# Machine-learning estimates (not simulated directly)

At the ML-r2SCAN+rVV10 level, amorphous aluminum yttrium lanthanum oxide (Al0.68Y0.18La0.14O1.5) (remark: a learned potential made the glass) shows a formation energy of -3.44 eV/atom. At the ML-r2SCAN+rVV10 level, amorphous silicon germanium oxide (Si0.74Ge0.26O2) (remark: a learned potential made the glass) shows a formation energy of -2.64 eV/atom. At the ML-r2SCAN+rVV10 level, amorphous Zn-B-Y-O-N (cation ratio Zn:B:Y = 62:33:5, N/(N+O) = 0.64) (remark: a learned potential made the glass) shows a formation energy of -1.14 eV/atom. According to ML-r2SCAN+rVV10, amorphous Mg40Zn22Sn22Hf16 oxide (remark: a learned potential made the glass) has a formation energy of -2.50 eV/atom. At the ML-r2SCAN+rVV10 level, amorphous SiSrAlCaOx (Si:Sr:Al:Ca = 64:15:13:8) (remark: a learned potential made the glass) shows a formation energy of -3.12 eV/atom. According to ML-r2SCAN+rVV10, amorphous Si4H (density 2.272 g/cm³) (remark: a learned potential made the glass) has a formation energy of 0.25 eV/atom. At the ML-r2SCAN+rVV10 level, amorphous Sc-Si-Y-O-N (cation ratio Sc:Si:Y = 55:27:18, N/(N+O) = 0.13) (remark: a learned potential made the glass) shows a formation energy of -3.31 eV/atom. At the ML-r2SCAN meta-GGA level, amorphous Fe53B20Zr27 (remark: a learned potential made the glass) shows a formation energy of -0.07 eV/atom.